Estimated by a model fitted to DFT

Compound & Method & Remark & Result \\
\hline
tetragonal Cr$_5$B$_3$(101)/cubic Cu$_3$NbSe$_4$(110) & surrogate r2SCAN+rVV10 & this method failed a lab check: work of separation & work of separation per unit area 1.9 J/m^2 \\
orthorhombic Ta$_5$B$_6$(010)/cubic NiAl(110) & surrogate r2SCAN+rVV10 & - & work of separation per unit area 4.7 J/m^2 \\
orthorhombic HfSi(001)/tetragonal TiAl(101) & surrogate r2SCAN+rVV10 & - & work of separation per unit area 2.9 J/m^2 \\
C15 NdPt$_2$(110)/hexagonal ZnO(11-20) & surrogate r2SCAN+rVV10 & this method failed a lab check: work of separation & work of separation per unit area 2.3 J/m^2 \\
cubic YPd$_3$(111)/rhombohedral GeSb$_2$Te$_4$(0001) & surrogate r2SCAN+rVV10 & this method failed a lab check: work of separation & work of separation per unit area 1.4 J/m^2 \\
hexagonal NbSe$_2$(0001)/cubic CsBr(110) & surrogate r2SCAN+rVV10 & this method failed a lab check: work of separation & work of separation per unit area 0.3 J/m^2 \\
Pm-3m NiAl(110) on Fm-3m NaCl(110) & surrogate r2SCAN+rVV10 & this method failed a lab check: work of separation & work of separation per unit area 0.4 J/m^2 \\
Sn(100) deposited on HfO$_2$(111) (baddeleyite type) & surrogate r2SCAN+rVV10 & this method failed a lab check: a work of adhesion's change between two substrates & interface separation energy 0.5 J/m^2 \\